Approximate values from a learned model for possibly hypothetical materials (not first-principles results).

We ran ML-r2SCAN meta-GGA on K4TlF5 (No. 87) and found that its mh* is 1.46 mₑ.
When a (100)-oriented surface of Ta11Zn4 (No. 136) is calculated with ML-r2SCAN meta-GGA, the vacuum work function is 4.20 eV.
When Hf3Mn4Zn3Pt2 (No. 164) is calculated with ML-r2SCAN meta-GGA, the estimated bandgap energy is 0.00 eV.
When the (001) surface of TlTe6PtW3 (Cm) is calculated with ML-r2SCAN+rVV10, the surface energy γ is 0.20 J/m2.
We ran ML-r2SCAN+rVV10 on a (011)-oriented surface of Li2Y2SiHg4Se10 (No. 2) and found that its surface energy γ is 0.41 J/m2.
We ran ML-r2SCAN with HSE06 band edges on a vacancy on the Zr sublattice (V_Zr) in half-Heusler ZrIrSb (remark: further charges may be stable) and found that its charge-state transition level (+/0) referenced to the VBM is 0.29 eV.
We ran ML-r2SCAN meta-GGA on a (21-30)-oriented surface of Zn3GaAl3 (No. 176) and found that its vacuum work function is 4.20 eV.
When a (20-1)-oriented surface of Pt5CoAl6 (No. 10) is calculated with ML-r2SCAN meta-GGA, the vacuum work function is 4.82 eV.
We ran ML-r2SCAN meta-GGA on Sc2MgS (R-3m) and found that its estimated bandgap energy is 0.00 eV.
When Co3Zn7 (No. 229) is calculated with ML-HSE06 hybrid DFT, the estimated bandgap energy is 0.00 eV.
When trigonal CaO2H2 (0001)/cubic SrZrO3 (100), lattice match 3 is calculated with ML-r2SCAN+rVV10 with HSE06 band edges, the valence band offset of CaO2H2 with respect to SrZrO3 is -1.61 eV.
We ran ML-r2SCAN meta-GGA on Hf2Ni4InPd (P-3m1) and found that its rigidity modulus is 60 GPa.
We ran ML-r2SCAN meta-GGA on K3In3HgTe7S3 (No. 140) (remark: without LO-TO splitting) and found that its top zone-centre optical mode is 308 cm⁻¹.
When BaGd2Mg3Sn2O11 (No. 123) is calculated with ML-r2SCAN meta-GGA, the bulk modulus B is 155 GPa.
When the (100) surface of Cu2CdSnSe4 (I-4) is calculated with ML-RPBE, the nitrogen adsorption energy calculated with the RPBE functional is 1.88 eV.
We ran ML-DD-r2SCANH with spin-orbit coupling on CaMgRh2O5 (P21/m) and found that its estimated bandgap energy is 3.16 eV.
We ran ML-GGA-PBEsol on Sc8Po4S3 (No. 12) and found that its estimated bandgap energy is 0.00 eV.
We ran ML-r2SCAN meta-GGA on a (201)-oriented surface of Sc5Fe2Ag10Pd3 (No. 5) and found that its vacuum work function is 3.96 eV.
When single-layer SnSe on an Ag (110) electrode is calculated with ML-r2SCAN+rVV10 with HSE06 band edges (remark: this method failed a lab check), the ΦBn is 0.58 eV.
When Sr2NiGdPS3 (No. 129) is calculated with ML-GGA-PBEsol, the estimated bandgap energy is 0.00 eV.
When CaCdZnAs2 (I41/acd) is calculated with ML-r2SCAN meta-GGA, the estimated bandgap energy is 0.85 eV.
We ran ML-r2SCAN meta-GGA on Sc/Al site exchange in ordered Al0.25Sc0.75N (No. 215) (charge: 0) and found that its swap energy ΔE_swap for two nearby atoms is 0.19 eV.
We ran ML-r2SCAN meta-GGA on ordered Al0.75Ga0.25RuSe3S (No. 10) and found that its formation energy per atom is -0.71 eV per atom.
We ran an ML model of a dielectric-dependent hybrid with spin–orbit coupling on SrTiO3/BiScO3 on LaScO3(001) (remark: this method failed a lab check) and found that its conduction band offset of BiScO3 with respect to SrTiO3 is 0.61 eV.